Surrogate-model predictions for materials that may not exist:

Calculations on Y4Ag2Si (R-3m) with ML-r2SCAN yield a √⟨v_F²⟩ of 2.89 ×10⁵ m/s.
With ML-r2SCAN, we obtain for Pd₂Y₇Te₂ (#44) a √⟨v_F²⟩ of 2.38 ×10⁵ m/s.
With ML-r2SCAN, we obtain for Sr3Ag3Ga8 (Immm) a √⟨v_F²⟩ of 6.49 ×10⁵ m/s.
With ML-r2SCAN, we obtain for AlV₄SiN₂ (#187) a √⟨v_F²⟩ of 2.87 ×10⁵ m/s.
Calculations on CuNiRh₂ (#123) with ML-r2SCAN yield a √⟨v_F²⟩ of 4.39 ×10⁵ m/s.
Calculations on Ir₃AuY₂Sb₄ (#115) with ML-r2SCAN yield a √⟨v_F²⟩ of 5.63 ×10⁵ m/s.
With ML-r2SCAN, we obtain for SrPtAl3 (I-4m2) a √⟨v_F²⟩ of 6.90 ×10⁵ m/s.
With ML-r2SCAN, we obtain for Ga₂Au₂Ca₅ (#180) a √⟨v_F²⟩ of 2.75 ×10⁵ m/s.